At the ML model of the study of adsorption in HSE06 (starting from r²SCAN's structures) level, the (100) surface of Ba2LuO5 [P2/c] shows a fluorine adsorption energy calculated with the HSE06 hybrid functional of 0.4 eV. At the ML-hybrid DFT (HSE06) level, Bi<sub>2</sub>Sr [P2<sub>1</sub>/m, No. 11] shows a predicted band-gap energy of 0.0 eV.